These calculated values have been blurred a little, so none is exact.

In this work, the binding energy (positive if they attract) (Fermi level at the host's own trapped hole's level) for Sr(Hf)-Si(Hf) in ferroelectric orthorhombic hafnium dioxide (remark: the host may rearrange around Si_Hf–Sr_Hf(0); the host may rearrange around Sr_Hf(+2)) at the approximate hybrid DFT (HSE06) level is about 0.08 eV.
The approximate r2SCAN+rVV10 with HSE06 band edges functional places the hole barrier for a film of NiAl (110) [Pm-3m] on CsCuO (100) [Cmcm] (remark: this method failed a lab check: a barrier's change between two metals on one substrate) at 1.10 eV.
Modelling Ga for Si in the film (site 10, with 5 Pt as neighbours) at a contact of amorphous Pt0.50Si0.50 on Si, sample 3 with approximate r2SCAN (VASP, relaxed), one finds that the segregation energy from the bulk is -1.0 eV.
Q: What is the approximate hybrid DFT (HSE06) binding energy (positive if they attract) (Be_Al(0) + C_N(+5) + h⁺ → Be_Al–C_N(+6)) for C(N)-Be(Al) in wurtzite aluminum nitride (#186) (remark: Be_Al–C_N(+6) can rearrange into a lower defect; Be_Al–C_N(+6) may not be converged; C_N(+5) may not be converged)? A: about 3.62 eV.
Next is the C-segregated Σ11(113) GB of Cu (3× cell, interstitial position 1), where approximate r2SCAN (VASP, on a learned potential's structure, cutoff ev: 450, grain ang: 13, mesh ang: 32, relaxed ang: 9) puts the segregation energy per defect at -0.56 eV.
Method: approximate r2SCAN+rVV10 with HSE06 band edges; property: valence offset (film less substrate); structure: the ZnS (100) [F-43m]/La4Ti3O12 (10-14) [R-3] heterojunction; value: 1.58 eV.
Checked the approximate hybrid DFT (HSE06) metastable transition level above valence band (+2/+1) for a V(O) center in beta-gallia (#12) and got about 3.1 eV.
The value we adopt for the approximate hybrid DFT (HSE06) binding energy (positive if they attract) (between neutral defects) of Na(Zn)-Li(Zn) in wurtzite zinc(II) oxide (remark: a level of Li_Zn(0) may be missing; Li_Zn probably holds its hole too weakly here; a level of Na_Zn may be missing) is 0.82 eV.
With the approximate DFT (r2SCAN) functional, the shift of the band offsets (In0.5Ga0.5As less InP) for B substituting for Ga or In at the In0.5Ga0.5As/InP(001) interface (incorporated dose: 1.43x10^14 at/cm2) works out to 0.0 eV.
The binding energy (positive if they attract) (Si_Al(+1) + v_Al(0) → Si_Al–v_Al(+1)) that approximate DFT (r2SCAN) assigns to Si on Al's site next to a vacancy of Al in zinc-blende AlAs (F-43m) (remark: Si_Al–v_Al can rearrange into a lower defect; v_Al can rearrange into a lower defect) is about -0.02 eV.
For the binding energy (positive if they attract) (between neutral defects) of F on O's site next to Zn on Al's site in alpha-Al2O3 (R-3c), approximate hybrid DFT (HSE06) yields 8.14 eV.
Q: What is the approximate hybrid DFT (HSE06) metastable transition level below conduction band (+1/0) for N on O's site next to a vacancy of In in bixbyite In2O3 (Ia-3)? A: about 0.55 eV.
Evaluating the valence offset (film less substrate) for the Ba2ZnN2 (101) [I4/mmm]/PbTiO3 (100) [P4mm] heterojunction with approximate r2SCAN+rVV10 with HSE06 band edges gives about 1.50 eV.
Density functional theory with approximate DFT (r2SCAN) puts the upper bound on the migration barrier (in all three dimensions) for Br migration by the interstitial mechanism in GeO2 (P3121, α-quartz, charge -1) at about 0.72 eV.
